Neural-network predictions for possibly hypothetical materials (not calculations).

When the orthorhombic ordered RuBr2.5Cl0.5(2 1 3) surface (Amm2) is calculated with ML-RPBE, the nitrogen adsorption energy calculated with the RPBE functional is 1.76 eV.
When the (100) surface of H3LaO4 (Pm-3m) is calculated with ML-RPBE, the hydrogen adsorption energy calculated with the RPBE functional is 0.82 eV.